Q: What does ML-r²SCAN+rVV10 give for hexagonal Nb3Se4 (10-10) deposited on hexagonal MnTe (0001) (remark: this method failed a lab check)?
A: The ideal work of separation is 0.79 J m-2.

Q: What does ML-r²SCAN+rVV10 give for tetragonal Sr2Nb5O9 (001) deposited on cubic ZrMo2 (111), lattice match 2 (remark: this method failed a lab check)?
A: The ideal work of separation is 2.86 J m-2.

Task: estimate the ML-r²SCAN+rVV10 result for C49 ZrSi2 (001) deposited on tetragonal Sr2Nb5O9 (001) (remark: this method failed a lab check).
Answer: ideal work of separation 1.40 J m-2

Task: estimate the ML-r²SCAN+rVV10 result for hexagonal YSi2 (10-10) deposited on tetragonal ZnSiAs2 (100) (remark: this method failed a lab check).
Answer: ideal work of separation 1.08 J m-2

Task: estimate the ML-r²SCAN+rVV10 result for ε-GaSe (0001) deposited on B3 BeTe (110) (remark: this method failed a lab check).
Answer: ideal work of separation 0.18 J m-2

Q: What does ML-r²SCAN+rVV10 give for orthorhombic MgGeN2 (100) deposited on stannite-type Cu2CdGeTe4 (001) (remark: this method failed a lab check)?
A: The ideal work of separation is 0.90 J m-2.

Task: estimate the ML-r²SCAN+rVV10 result for Pnma Ni2Si(001) on I4/mmm K2HgO2(001) (remark: this method failed a lab check).
Answer: ideal work of separation 1.06 J m-2

Task: estimate the ML-r²SCAN+rVV10 result for F-43m InSb(110) on I-42m Ag2ZnSnS4(001) (remark: this method failed a lab check).
Answer: ideal work of separation 0.46 J m-2

Q: What does ML-r²SCAN+rVV10 give for tetragonal CrO2 (101) deposited on rhombohedral Ni3C (01-12) (remark: this method failed a lab check)?
A: The ideal work of separation is 2.74 J m-2.

Task: estimate the ML-r²SCAN+rVV10 result for F-43m CdSe(110) on Pbam Bi2Al4O9(001) (remark: this method failed a lab check).
Answer: ideal work of separation 0.39 J m-2

Q: What does ML-r²SCAN+rVV10 give for P43212 Cu2S(100) on Pmc21 AlInN2(100) [wurtzite (11-20)] (remark: this method failed a lab check)?
A: The ideal work of separation is 1.26 J m-2.

Task: estimate the ML-r²SCAN+rVV10 result for P31c Si3N4(10-10) on P42/mnm ZnSb2O6(100) (remark: this method failed a lab check).
Answer: ideal work of separation 2.84 J m-2

Task: estimate the ML-r²SCAN+rVV10 result for trigonal Cs2PtC2 (10-10) deposited on cubic LaB6 (111) (remark: this method failed a lab check).
Answer: ideal work of separation 0.37 J m-2

Task: estimate the ML-r²SCAN+rVV10 result for rhombohedral KLaTe2 (01-12) deposited on rhombohedral RbIO3 (11-20) (remark: this method failed a lab check).
Answer: ideal work of separation 0.47 J m-2

Q: What does ML-r²SCAN+rVV10 give for body-centered cubic Ta (110) deposited on trigonal MgBr2 (0001) (remark: this method failed a lab check)?
A: The ideal work of separation is 0.24 J m-2.

Q: What does ML-r²SCAN+rVV10 give for Fddd RuGa2(001) on F-43m ZnS(110) (remark: this method failed a lab check)?
A: The ideal work of separation is 1.09 J m-2.

Task: estimate the ML-r²SCAN+rVV10 result for full-Heusler Co2FeAl (111) deposited on hexagonal InN (10-10) (remark: this method failed a lab check).
Answer: ideal work of separation 3.07 J m-2

Task: estimate the ML-r²SCAN+rVV10 result for orthorhombic InS (101) deposited on monoclinic Y2SiO5 (10-1) (remark: this method failed a lab check).
Answer: ideal work of separation 0.83 J m-2

Task: estimate the ML-r²SCAN+rVV10 result for 3C-Ag (100) deposited on Nowotny–Juza LiZnP (110) (remark: this method failed a lab check).
Answer: ideal work of separation 1.11 J m-2

Q: What does ML-r²SCAN+rVV10 give for cubic InAs (110) deposited on cubic InSb (100) (remark: this method failed a lab check)?
A: The ideal work of separation is 0.82 J m-2.

Task: estimate the ML-r²SCAN+rVV10 result for hexagonal Ta2AlC (0001) deposited on tetragonal PbClF (001) (remark: this method failed a lab check).
Answer: ideal work of separation 1.33 J m-2

Task: estimate the ML-r²SCAN+rVV10 result for I4/mcm CoSn2(100) on Pm-3m CuAu3(110) (remark: this method failed a lab check).
Answer: ideal work of separation 2.17 J m-2

Q: What does ML-r²SCAN+rVV10 give for orthorhombic Si2N2O (110) deposited on tetragonal AgLaOS (001), lattice match 2 (remark: this method failed a lab check)?
A: The ideal work of separation is 1.36 J m-2.

Q: What does ML-r²SCAN+rVV10 give for β-Co (111) deposited on orthorhombic AgCu2PS4 (110) (remark: this method failed a lab check)?
A: The ideal work of separation is 1.55 J m-2.

Q: What does ML-r²SCAN+rVV10 give for cubic LaSe (100) deposited on tetragonal NbRu (101) (remark: this method failed a lab check)?
A: The ideal work of separation is 2.06 J m-2.

Q: What does ML-r²SCAN+rVV10 give for CdI2-type PdTe2 (0001) deposited on rhombohedral KLuS2 (0001) (remark: this method failed a lab check)?
A: The ideal work of separation is 0.33 J m-2.

Q: What does ML-r²SCAN+rVV10 give for P42/mnm MoO2(100) on Fd-3m ZnGa2O4(110) (remark: this method failed a lab check)?
A: The ideal work of separation is 1.69 J m-2.

Task: estimate the ML-r²SCAN+rVV10 result for I-4 ZnIn2Se4(100) on C2/m As2Te3(001) (remark: this method failed a lab check).
Answer: ideal work of separation 0.20 J m-2

Task: estimate the ML-r²SCAN+rVV10 result for trigonal Ag2BaS2 (0001) deposited on rhombohedral RbHoSe2 (10-14) (remark: this method failed a lab check).
Answer: ideal work of separation 0.78 J m-2

Q: What does ML-r²SCAN+rVV10 give for orthorhombic YAlO3 (110) deposited on tetragonal BaTiO3 (210) (remark: this method failed a lab check)?
A: The ideal work of separation is 2.48 J m-2.

Task: estimate the ML-r²SCAN+rVV10 result for pyrochlore Gd2Sn2O7 (110) deposited on trigonal SiO2 (10-10) (remark: this method failed a lab check).
Answer: ideal work of separation 2.29 J m-2

Q: What does ML-r²SCAN+rVV10 give for L12 NbRh3 (110) deposited on cubic Si (110), lattice match 2 (remark: this method failed a lab check)?
A: The ideal work of separation is 4.78 J m-2.